Machine-learning estimates for known or invented materials (not first-principles results):

Crystal, Symmetry, Case, Theory, Remark, Valence band maximum below the vacuum level [eV]
LiPrS2, R-3m, "(10-11) surface, from the bulk band edges", ML-HSE, 4f levels left out, 5.9
Al₂La₂SrO₇, "I4/mmm, tetragonal", "(103) face, from the bulk band edges", ML-r²SCAN, -, 5.0
ZnBeS₂, "P4̄m2, tetragonal", "(112) face, from the bulk band edges", ML-HSE, -, 6.8
Ra₃Bi₂V₄O₁₆, "C2/c, monoclinic", "(100) face, from the bulk band edges", ML-HSE, -, 6.4
MnY₂BaS₅, "I4/mcm, tetragonal", "(100) face, from the bulk band edges", ML-HSE, -, 5.9
KHoMo2O8, C2/c, "(22-1) surface, from the bulk band edges", ML-HSE, 4f levels left out, 8.4
GdKS₂, "R3̄m, rhombohedral", "(011̄5) face, from the bulk band edges", ML-HSE, -, 5.4
K2Mo2O5(C2O4)2·2H2O, P21/c, "(001) surface, from the bulk band edges", ML-r²SCAN, -, 7.2
HfNa₂Br₆, "Fm3̄m, cubic", "(111) face, from the bulk band edges", ML-r2SCAN+rVV10, -, 7.0
TeSeO, "P2₁/m, monoclinic", "(001) face, from the bulk band edges", ML-HSE, -, 6.2
Mo₄SiO₈, "F4̄3m, cubic", "(110) face, from the bulk band edges", ML-HSE, -, 5.4
CsGdBiF7, Cmce, "(001) surface, from the bulk band edges", ML-r2SCAN+U, -, 7.0